Task: estimate the ML-HSE06 result for Rb8Gd3Co3Br3O11 (Ima2).
Answer: R (below Eg) 0.08

Task: estimate the ML-HSE06 result for monoclinic Ca2CrHfO6 (P2_1/c).
Answer: R (below Eg) 0.14